Output of a DFT surrogate for known or invented materials.

Ge(NH2)2F2 (space group C2/m) was studied in ML-r2SCAN+rVV10, where its effective mass of electrons equals 0.50 m_0. Within ML-HSE06, a S-for-P substitution (SP) in cubic Ag3Sn2Si3P6 (space group #217) (remark: further charges may be stable) is found to have an ε(+/0) − Ev of 0.39 eV. Within ML-r2SCAN, the (001) surface of KSc2ThTe2 (space group P4/mmm) is found to have a surface energy σ of 0.29 J/m2. Within an ML model of a dielectric-dependent hybrid with spin–orbit coupling, a β-(Al0.75Ga0.25)2O3/β-AlGaO3 heterostructure (substrate: β-Al0.5In0.25Ga1.25O3(010)) (remark: this method failed a lab check) is found to have a hole barrier from β-Al1.5Ga0.5O3 into β-AlGaO3 of -0.13 eV. Within ML-r2SCAN, a-HfO2 with a crystalline HfWC2 overlayer (remark: a learned potential made the glass; this method failed a lab check) is found to have a Φm,eff of 3.96 eV. Within ML-HSE06, Mn(HSO4)2 (space group P21/c) is found to have an estimated band gap Eg of 6.38 eV. an InGaAs (In content 37.5%)/CdSSe (Se content 37.5%) heterostructure (substrate: GaSb(110)) was studied in ML-HSE06 with spin–orbit coupling (remark: this method failed a lab check), where its electron barrier from In0.375Ga0.625As into CdS0.625Se0.375 equals 0.38 eV. Within ML-r2SCAN+rVV10 with HSE06 band edges, a Br-for-Se substitution (BrSe) in monoclinic barium hexaselenohypodiphosphate (space group #14) (remark: further charges may be stable) is found to have an ε(+/0) − Ev of 1.48 eV.